Surrogate-model predictions

formula  space group  case  method  remark  result
α-Al2O3  -  substitutional S on the O sublattice beside Hf at an Al site  ML-predicted HSE06  shallow levels aren't counted  transition level above valence band (+5/+3) 0.2 eV
diamond cubic Si  Fd-3m  In occupying one Si site and an extra Cl atom between lattice sites on neighbouring sites  ML-estimated HSE06  -  stabilization energy of the pair in In_Si(-1) + Cl_i(+1) → In_Si–Cl_i(0) 0.73 eV
hexagonal La2O3  -  C_La-Na_i complex  ML-predicted HSE06  -  binding energy associated with C_La(+3) + Na_i(+1) → C_La–Na_i(+4) 0.36 eV
HfZrO4  Pc  empty Hf lattice site and a single Co interstitial on neighbouring sites, an ordered alloy  ML-estimated HSE06  -  equilibrium binding energy at the host's own trapped hole's level 2.26 eV